Crystal & Symmetry & Case & Functional & Remark & Transition level above valence band (0/-1) [eV] \\
\hline
AuLaBaTeSe2 & Cmcm, orthorhombic & vanadium-for-La substitution & ML-r2SCAN+rVV10 with HSE06 band edges & further charges may be stable & 0.6 \\
YSbSe3 & P21/m, monoclinic & As-for-Se substitution (As(Se)) & ML-r2SCAN+rVV10 with HSE06 band edges & further charges may be stable & 0.2 \\